ML-r²SCAN predicts that YCu12Bi3 in P4/mmm has an imaginary part of the interband dielectric function at 1 eV of 43.5. ML-r²SCAN predicts that Ba2PdZn4Ge3 in P-4m2 has an imaginary part of the interband dielectric function at 1 eV of 20.1. ML-r²SCAN gives YMg6Zn6 in Immm an imaginary part of the interband dielectric function at 1 eV of 57. ML-r²SCAN gives ScRhCuCa in F-43m an imaginary part of the interband dielectric function at 1 eV of 20.3. ML-r²SCAN predicts that Mg2Sc2In2Ag9 in C2/m has an imaginary part of the interband dielectric function at 1 eV of 37.2. ML-r²SCAN gives Zr2CoRh3Si4 in P-4m2 an imaginary part of the interband dielectric function at 1 eV of 31.9. ML-r²SCAN gives Ag15In4Ir in Pm an imaginary part of the interband dielectric function at 1 eV of 41.2. ML-r²SCAN gives Cu5Ga2Al in Cmmm an imaginary part of the interband dielectric function at 1 eV of 15.5.